Learned estimates of DFT results (not calculations)

Compound  Symmetry  Method  Remark  Highest Γ-point phonon frequency [cm-1]
Ga4BN5  P-4m2  ML-r2SCAN meta-GGA  without LO-TO splitting  865
CdB5O7F3  Pbca  ML-r2SCAN meta-GGA  without LO-TO splitting  1541